Crystal & Symmetry & Case & Functional & Remark & Result \\
\hline
amorphous Sb10As4S86 & - & - & ML-r2SCAN+D3 & a learned potential made the glass & estimated bandgap energy with band tails omitted 1.94 eV \\
Pb$_{18}$RuTa$_{10}$Cs$_{3}$O$_{22}$ & C2/m, #12 & - & ML-r2SCAN meta-GGA & - & estimated VBM–CBM gap 0.00 eV \\
Pt(001)/LaInO$_{3}$(010) & - & - & ML-r2SCAN+rVV10 & this method failed a lab check & W$_{sep}$ 2.21 J/m² \\
Au(110)/1L WSSe (S side down) & - & - & ML-r2SCAN+rVV10 with HSE06 band edges & this method failed a lab check & electron barrier height 0.48 eV \\
iron phosphate (100) & Pnma, #62 & from the bulk band edges & ML-HSE06 hybrid DFT & - & ionization potential 9.92 eV \\
RuO$_{2}$(110)/1L WSi$_{2}$N$_{4}$ & - & - & ML-r2SCAN+rVV10 & - & unrelaxed interfacial cleavage energy 0.41 J/m² \\
In$_{0.53}$Al$_{0.47}$O$_{1.5}$ glass & - & - & ML-r2SCAN+rVV10 & a learned potential made the glass & formation energy E$_{f}$ -2.44 eV/atom \\
CuRhY & I4mm, #107 & - & ML-r2SCAN meta-GGA & - & enthalpy of formation -0.45 eV/atom \\
ZnV2O6 & Pbcn & (010) surface, from the bulk band edges & ML-HSE06 hybrid DFT & - & ionization potential 9.49 eV \\
Na$_{6}$HCl$_{5}$ & C2/m, #12 & - & ML-DFT (PBEsol) & - & bulk modulus B$_{0}$ 23.1 GPa \\
Mo$_{3}$Ti$_{3}$Sb$_{2}$ (10$\bar{1}$1) & R32, #155 & - & ML-r2SCAN meta-GGA & - & electron work function 3.81 eV \\
Si$_{11}$Ge$_{8}$O$_{14}$ (010) & Pmn2$_{1}$, #31 & - & ML-r2SCAN+rVV10 & - & ionization potential 5.37 eV \\
Cr3Zr on amorphous SiO2 & - & - & ML-r2SCAN meta-GGA & a learned potential made the glass & work of separation with slabs frozen at the interface geometry 2.32 J/m² \\
InMg$_{2}$SbN$_{4}$ & Pmm2, #25 & - & ML-G0W0 with spin-orbit coupling & - & estimated VBM–CBM gap 2.15 eV \\
B$_{0.67}$Si$_{0.13}$Al$_{0.12}$Ca$_{0.08}$O$_{1.525}$ glass & - & - & ML-r2SCAN+rVV10 & a learned potential made the glass & mass density 2.16 g/cm^3 \\
hexagonal Ru(10$\bar{1}$1)/zinc-blende ZnTe(110) & - & - & ML-r2SCAN+rVV10 with HSE06 band edges & this method failed a lab check & electron barrier height 0.73 eV \\
amorphous Si63Ba23Y14 oxide & - & - & ML-r2SCAN meta-GGA & a learned potential made the glass & static relative permittivity 8.6 \\
non-crystalline Co$_{10}$Hf$_{16}$Ni$_{68}$Si$_{6}$ & - & - & ML-r2SCAN meta-GGA & a learned potential made the glass & formation energy E$_{f}$ -0.24 eV/atom \\
Al$_{0.62}$Si$_{0.38}$O$_{x}$N$_{y}$ glass (N/(N+O) = 0.35) & - & - & ML-r2SCAN meta-GGA & a learned potential made the glass & energy of formation -2.32 eV/atom \\
Ta$_{2}$Ni/InAlP$_{2}$(001) stack & - & - & ML-r2SCAN with HSE06 band edges & this method failed a lab check & electron barrier height 1.09 eV \\
Sr4HfTiO8 & Pbam & - & ML-r2SCAN meta-GGA & - & elastic shear modulus 69 GPa \\
Sc$_{19}$N$_{6}$O$_{15}$ & Cmcm, #63 & - & ML-r2SCAN meta-GGA & - & orientation-averaged linear expansion coefficient α(300 K) 8.2 ×10⁻⁶ K⁻¹ \\
amorphous S27Ge45Lu15Se13 & - & - & ML-r2SCAN with HSE06's shift & a learned potential made the glass; this method failed a lab check & estimated Tauc bandgap E$_{g}$ 1.07 eV \\
ZnCuSn & Imma, #74 & - & ML-r2SCAN meta-GGA & - & free-carrier plasma frequency 7.05 eV \\
K9Hg5TlTe5 & P-1 & - & ML-r2SCAN+rVV10 & - & elastic shear modulus 8.4 GPa \\
CuCoV4S8 & F-43m & - & ML-r2SCAN+rVV10 & without LO-TO splitting & highest Γ-point phonon frequency 408 cm⁻¹ \\
RbLuZnSe3 & Cmcm & - & ML-HSE06 hybrid DFT & - & estimated VBM–CBM gap 3.07 eV \\
yttrium monotelluride (101) & P4/nmm, #129 & - & ML-r2SCAN meta-GGA & - & electron work function 3.11 eV \\
Sc$_{4}$GeO$_{8}$ & P$\bar{4}$m2, #115 & point defect V$_\text{O}^{0}$, O-rich limit & ML-r2SCAN meta-GGA & - & E$_{form}$ 4.14 eV \\
TiH$_{2}$/Ge(001) stack & - & - & ML-r2SCAN meta-GGA & - & interfacial energy 1.13 J/m² \\
Ga$_{6}$Ge$_{12}$Se$_{70}$Si$_{12}$ glass & - & - & ML-HSE06 hybrid DFT & a learned potential made the glass & estimated bandgap energy with band tails omitted 2.37 eV \\
Sn$_{7}$Ni$_{16}$Ta$_{6}$ & Fm$\bar{3}$m, #225 & - & ML-r2SCAN meta-GGA & - & orientation-averaged linear expansion coefficient α(300 K) 10.5 ×10⁻⁶ K⁻¹ \\